ML-r2SCANh predicts that orthorhombic Ga2 Mo3 O12 (space group Pbcn, #60) has a ρ of 3.92 g/cc. ML-DFT (PBEsol) gives Zr2MnGe2 (space group P4/mbm) a ρ of 7.64 g/cc. ML-r2SCAN meta-GGA gives Al21Ga3Si4Au28 (space group F-43m) a ρ of 10.8 g/cc. ML-r2SCAN meta-GGA predicts that monoclinic La1 Mg3 Ru1 (space group P21/m, #11) has a ρ of 4.39 g/cc. ML-HSE06+D3 predicts that tetragonal K1 Li1 S1 (space group P4/nmm, #129) has a ρ of 2.11 g/cc. ML-r2SCAN meta-GGA predicts that orthorhombic Al7 Hg1 In7 Ni1 Sr42 (space group Fmmm, #69) has a ρ of 3.46 g/cc. ML-r2SCAN meta-GGA gives monoclinic Cr1 I6 K3 O18 (space group Cc, #9) a ρ of 4.42 g/cc. ML-r2SCAN meta-GGA gives triclinic B1 N1 Ru6 Sc2 (space group P1, #1) a ρ of 9.05 g/cc. ML-r2SCAN+rVV10 gives rhombohedral Ca2 Cl8 Cs1 I1 Nb1 (space group R-3, #148) a ρ of 2.83 g/cc. ML-HSE06 hybrid DFT gives monoclinic Cr1 I1 S1 (space group P21/c, #14) a ρ of 4.54 g/cc. ML-r2SCAN meta-GGA gives CaCo6Ge6 (space group Immm) a ρ of 7.99 g/cc. ML-r2SCAN+rVV10 predicts that monoclinic Ir4 Ru1 Ta3 Te4 (space group P2/m, #10) has a ρ of 12.4 g/cc. ML-r2SCAN meta-GGA predicts that trigonal Cu1 Li1 Se3 Zn2 (space group P321, #150) has a ρ of 5.15 g/cc. ML-r2SCAN meta-GGA gives monoclinic Ba3 Pd1 Sr1 (space group Cm, #8) a ρ of 3.97 g/cc. ML-r2SCAN meta-GGA gives triclinic Ag1 F22 Rb1 Tl5 U2 (space group P1, #1) a ρ of 6.48 g/cc. ML-r2SCAN meta-GGA gives LiTaN2 (space group R-3m) a ρ of 8.60 g/cc. ML-r2SCAN+D4 gives La2AsSe2 (space group C2/m) a ρ of 5.67 g/cc. ML-r2SCAN meta-GGA gives triclinic Ag1 Ir1 S4 (space group P-1, #2) a ρ of 6.04 g/cc. ML-HSE06 hybrid DFT predicts that trigonal Al5 S12 Si1 Zn4 (space group P3m1, #156) has a ρ of 3.05 g/cc. ML-r2SCAN meta-GGA predicts that orthorhombic B1 Bi3 O6 (space group Pnma, #62) has a ρ of 8.52 g/cc. ML-r2SCAN0 predicts that trigonal O16 Sn1 Zr7 (space group P-3m1, #164) has a ρ of 6.21 g/cc. ML-r2SCAN+rVV10 gives hexagonal In1 Se2 V1 (space group P-6m2, #187) a ρ of 6.05 g/cc. ML-r2SCAN meta-GGA predicts that orthorhombic Li7 P7 Si2 (space group Pnna, #52) has a ρ of 1.93 g/cc. ML-r2SCAN meta-GGA gives rhombohedral Cu2 Pd1 Ti2 Zn2 (space group R-3m, #166) a ρ of 7.72 g/cc.